AgNiSe₃ [C2/m, #12] was studied in ML-r2SCAN meta-GGA, where its log-log slope of magnetic moment versus volume equals 1.69.
Within ML-r2SCAN meta-GGA, Ni₃Pt₄In₂ [C2/m, #12] is found to have a log-log slope of magnetic moment versus volume of 2.03.
Mg₂GdGa₃ [P3̄m1, #164] was studied in ML-r2SCAN meta-GGA, where its log-log slope of magnetic moment versus volume equals 0.08.
Sc₆NiAl₂ [P6̄2m, #189] was studied in ML-r2SCAN meta-GGA, where its log-log slope of magnetic moment versus volume equals -0.03.
Mn3Co2 [R-3m] was studied in ML-r2SCAN meta-GGA, where its log-log slope of magnetic moment versus volume equals 0.75.
Within ML-r2SCAN meta-GGA, Tc₃Co₂Pt₄ [C2/m, #12] is found to have a log-log slope of magnetic moment versus volume of 1.47.
Within ML-r2SCAN meta-GGA, TcCuAl₂ [P4/mmm, #123] is found to have a log-log slope of magnetic moment versus volume of 4.20.
CoSnTeO₆ [P2₁2₁2, #18] was studied in ML-r2SCAN+U+rVV10, where its log-log slope of magnetic moment versus volume equals 0.00.
MoO₂F₂ [I4̄, #82] was studied in ML-r2SCAN meta-GGA, where its log-log slope of magnetic moment versus volume equals 0.12.
MnGa₂TeO₈ [Cmmm, #65] was studied in ML-r2SCAN+U, where its log-log slope of magnetic moment versus volume equals 0.46.
Within ML-r2SCAN meta-GGA, Ru5Pt2 [C2/m] is found to have a log-log slope of magnetic moment versus volume of 8.15.
GdHfF₆ [Fm3̄m, #225] was studied in ML-r2SCAN meta-GGA, where its log-log slope of magnetic moment versus volume equals 0.08.
Within ML-r2SCAN meta-GGA, TiRh₃Ir₂ [P4/mmm, #123] is found to have a log-log slope of magnetic moment versus volume of 8.03.
CoB₂ [P6₃/mmc, #194] was studied in ML-r2SCAN meta-GGA, where its log-log slope of magnetic moment versus volume equals 5.68.
Al₃Fe₂SiNiPt₁₂ [Pmmm, #47] was studied in ML-r2SCAN meta-GGA, where its log-log slope of magnetic moment versus volume equals 0.37.
In₂CrSbO₈ [Cmmm, #65] was studied in ML-r2SCAN+U, where its log-log slope of magnetic moment versus volume equals 1.31.
Within ML-r2SCAN+rVV10, Mo₃MnS₈ [R3m, #160] is found to have a log-log slope of magnetic moment versus volume of 0.45.
Within ML-r2SCAN meta-GGA, Co2GeN [R-3m] is found to have a log-log slope of magnetic moment versus volume of 2.72.
Y₃Cu₄MnS₈ [C2/m, #12] was studied in ML-r2SCAN meta-GGA, where its log-log slope of magnetic moment versus volume equals 0.25.
Within ML-r2SCAN meta-GGA, Fe₂O₉Cu [P4/mmm, #123] is found to have a log-log slope of magnetic moment versus volume of 0.22.
Within ML-r2SCAN meta-GGA, TaPdCoZn [F-43m] is found to have a log-log slope of magnetic moment versus volume of 0.73.
Within ML-r2SCAN meta-GGA, Ti₃Zn₂CrCu₆Ni₄ [P31m, #157] is found to have a log-log slope of magnetic moment versus volume of 1.46.
MoPd₄Au [C2/m, #12] was studied in ML-r2SCAN meta-GGA, where its log-log slope of magnetic moment versus volume equals 4.69.